Note: every value here is a machine-learned estimate of the named method's result; none was calculated or measured. Some random noise has been added.

For reference, the ML-predicted HSE06 binding energy of the complex (neutral defects, > 0 is attractive) for Cu on Si's site next to Ni on Si's site in diamond cubic Si (Fd-3m) is 0.67 eV.
The relaxed separation energy per unit area for the Cu(001)/RuB₂(110) (ruthenium diboride type) junction incorporating 10.2 chlorine atoms per square nanometre (remark: not checked against measurements), according to ML-predicted r²SCAN, is about 0.52 J/m^2.
For a single sodium interstitial at the interface of SiGe(110) with an overlayer of Ga (remark: an idealized interface), the segregation energy at the ML-predicted r²SCAN level of theory is -1.6 eV.
For the F–P complex (F(O)–P(Y)) in cubic yttrium sesquioxide (Ia-3), the binding energy Eb for neutral defects (isolated defects minus complex) expected from ML-predicted HSE06 is about 1.91 eV.
For the binding energy (positive if they attract) (between neutral defects) for Hf at an interstitial site neighboring Pt at an interstitial site in sinoite (Si₂N₂O), the ML-predicted HSE06 value is about 2.9 eV.
The ML-predicted r²SCAN result for the relaxed work of separation of an overlayer of W(110) on Ta₂C(011̄1) (anti-CdI2 type) with 5.7 nitrogen atoms per square nanometre at the buried interface (remark: not checked against measurements) is 3.64 J/m^2.
In this work, the segregation energy for the bismuth-on-Si substitution at the interface between Hf₂Cu and SiGe(110) (remark: an idealized interface) at the ML-predicted r²SCAN level is -0.91 eV.
In this work, the interfacial work of separation (both surfaces relaxed, impurity retained by the one that binds it more strongly) for NiAl(110) bonded to Ni₂Si(210) (Co2Si type) with 1.0e15 aluminum atoms per square centimetre in between (remark: not checked against measurements) at the ML-predicted r²SCAN level is 2.6 J/m^2.
[ML-predicted r²SCAN] The relaxed separation energy per unit area for Pd(111) deposited over an amount of zirconium equivalent to 1.25 ML on MoB₂(101̄4) (rhombohedral MoB₂ type) (remark: not checked against measurements) is about 4.25 J/m^2.
Going by ML-predicted r²SCAN, the interfacial segregation energy (energy at the preferred interface site, taking the semiconductor interior as zero) for interstitial sodium at the plane of contact between amorphous La₀.₆Al₀.₄O₁.₅ and Ge(100) (remark: an idealized interface; a learned potential made the glass) should be -2.8 eV.
We consider the Pd(111)/Hf-terminated SrHfO₃(101) (orthorhombic perovskite type) junction incorporating a sheet density of 1.2e15 chlorine atoms per cm² (remark: not checked against measurements), for which the ML-predicted r²SCAN relaxed work of separation is 0.4 J/m^2.
For the neutral-state binding energy for the nearest-neighbour pair of an empty Mo lattice site and one tellurium atom in place of a host Se atom in MoSe₂ monolayer, the ML-predicted HSE06 value is about 0.9 eV.
Density functional theory with ML-predicted r2SCAN+rVV10 puts the relaxed separation energy per unit area for the Al₃Sc(111)/ZrC(001) (rock salt type) junction incorporating an amount of fluorine equivalent to 0.45 ML (remark: this method has passed no lab check, and failed one on pairs that react) at about 1.20 J/m^2.
If ML-predicted HSE06 is used for a Ru–Br defect pair (Ru<sub>Ge</sub>–Br<sub>O</sub>) in rutile GeO<sub>2</sub> (P4<sub>2</sub>/mnm), the resulting pairing energy (neutral pair from neutral constituents, > 0 is attractive) is 3.1 eV.
Next is Bi(0001) in contact with Mo-terminated MoB₂(0001) (rhombohedral MoB₂ type) across an interface containing boron at a dose of 1.2e15 cm^-2 (remark: this method has passed no lab check, and failed one on pairs that react), where ML-predicted r2SCAN+rVV10 puts the relaxed work of separation (impurity left on the energetically preferred surface) at 1.5 J/m^2.
